A fitted model's guesses for known or invented materials (not simulated directly).

ML-r²SCAN+rVV10 gives C32H24N2O2 in C2 an incompressibility of 13 GPa.